Surrogate-model predictions

polar orthorhombic HfO2, 1NN complex of the Mn_i defect with Re at a site normally held by Hf | ML-HSE06 (remark: shallow levels aren't counted) | location of ε(+4/+3) above the valence band edge 2.21 eV
tetragonal ZrO2, S on interstitial sites carrying total charge -2 | surrogate r2SCAN | migration barrier 1.26 eV
SiC (P63mc), Ta migration by the interstitial mechanism, 4H, charge +3 | estimated HSE06 | migration barrier 2.22 eV